## NiSc4Ge8 in Pmm2
ML-r²SCAN results
Debye temperature (ΘD): 396 K

## Zn4CaO5 in I4/m
ML-r²SCAN results
mass density: 6.01 g cm⁻³

## KInPH in P3m1
ML-r2SCAN shifted to the HSE06 gap results
direct absorption coefficient at 589 nm: 0.5 per μm

## CuGaZr3Ca4Se14 in Imm2
ML-r²SCAN results
elastic tensor component C33: 72 GPa